Approximate values from a learned model for possibly hypothetical materials (not calculations):

ML-r2SCAN+rVV10 predicts that I-42d SiO2(001) on P-421m BaS3(100), fit 2 (remark: this method failed a lab check) has an interface separation energy of 1.49 J/m^2.
ML-r2SCAN+U gives Fe5Cl6F9 in P-1 an estimated energy gap of 1.69 eV.
ML-r2SCAN+rVV10 predicts that Hf0.43Al0.32Si0.25O0.599N0.827 glass (remark: a learned potential made the glass) has a Young's modulus of 173 GPa.
ML-DFT (r2SCAN) gives the amorphous SiO2/HfO2 interface modified by an oxide layer of 75 at.% Te and 25 at.% Lu on a cation basis (remark: a learned potential made the glass; this method failed a lab check; the HfO2 is largely crystalline) a threshold voltage shift ΔVth of -0.676 V.
ML-DFT (r2SCAN) predicts that Mg3Ge3As2P4 in P1 has a K0 of 66 GPa.
ML-r2SCAN+rVV10 with HSE06 band edges gives potassium(110)/rutile-structured silica(100) an n-SBH of 0.91 eV.
ML-DFT (r2SCAN) gives the interchange of one Si atom and one Mo atom in Mo9Si in I4_1/a (charge: 0) an antisite pair formation energy (nearby sites) of 1.32 eV.
ML-HSE06 on a learned potential's paths predicts that Sc vacancy migration in ScMoO4Cl in C2/m (ion charge: 2, path: the easiest) has a migration energy barrier of 1.73 eV.
ML-r2SCAN with hybrid band edges gives a-LaO1.09N0.27 on top of 1L-WS2 (remark: a learned potential made the glass; this method failed a lab check) a CBO (La1O1.09N0.27 relative to WS2) of 2.42 eV.
ML-r2SCAN+rVV10 gives Rb2TlScCl6 in R3 an effective mass of holes of 1.83 m0.
ML-r2SCAN+rVV10 predicts that an Y3Hf4Sb3TeS(010) slab in Pnnm has an electron work function of 3.35 eV.
ML-HSE06 + SOC predicts that a CdS0.4375Se0.3125Te0.25/zinc telluride heterostructure on ZnTe(001) (remark: this method failed a lab check) has a conduction band discontinuity ΔEc (positive if higher in ZnTe) of 1.26 eV.
an ML model of a calculation of effective masses (r2SCAN on HSE06's structure, without spin-orbit coupling) predicts that ZnGa2GeAs4 in I-4 has a ⟨mh*⟩ of 0.35 m0.
ML-DFT (r2SCAN) predicts that Al with Ba in solid solution (550 K) has a grain-boundary segregation free energy ΔG_seg of -2.25 eV.
ML-r2SCAN+rVV10 gives 1L-WSSe (S side down) in contact with dicalcium nitride a work of separation without relaxation of 1.66 J/m^2.
ML-r2SCAN with HSE06 band edges gives Si on Ga's site in Cu2ScGaO4 in P-3m1 (remark: further charges may be stable) a trap level Et − Ev (0/+) of 2.43 eV.
ML-hybrid DFT (HSE06) gives Ba3Si2 in P4_32_12 an estimated energy gap of 0.76 eV.
ML-hybrid DFT (HSE06) gives (Al2O3)0.589(Sc2O3)0.28(SiO2)0.131 glass (remark: a learned potential made the glass) an estimated band gap Eg including band-tail states of 5.38 eV.
ML-DFT (r2SCAN) gives CaLa2CuAu2In3 in Amm2 a shear modulus of 30.1 GPa.
ML-r2SCAN+rVV10 gives double-layer GaNH3F3 (remark: this method failed a lab check) a separation work of 0.538 J/m^2.
ML-DFT (r2SCAN) gives amorphous Mg32Ti26C25La17 oxide (remark: a learned potential made the glass) a dielectric constant κ (static) of 15.7.
ML-r2SCAN+rVV10 predicts that K4Na2AsP in P-6m2 has an effective mass of holes of 3.00 m0.
ML-r2SCAN+rVV10 gives (Al2O3)0.492(SiO2)0.413(P2O5)0.095 glass (remark: a learned potential made the glass) a Young's modulus of 101 GPa.
ML-DFT (r2SCAN) gives SmTiO3I in C2/m (at 300 K) a lattice thermal conductivity without isotope scattering of 2.63 W m-1 K-1.